Neural-network predictions for materials that may not exist (not first-principles results).

| crystal | functional | remark | n-type Schottky barrier height [eV] |
|---|---|---|---|
| Pm-3m LaCd(100) on Fm-3m Li3Sb(100) | ML-r2SCAN+rVV10 with HSE06 band edges | this method failed a lab check | 0.3 |